zirconia covered by Ir₃Ru | ML-r2SCAN meta-GGA (remark: a learned potential made the glass; this method failed a lab check) | metal gate effective work function: 4.74 eV
amorphous Mg0.7Hf0.3O1.3 on InGaAs2 | ML-r2SCAN with hybrid band edges (remark: a learned potential made the glass; this method failed a lab check) | conduction band discontinuity ΔEc (positive if higher in Mg₀.₇Hf₀.₃O₁.₃): 2.67 eV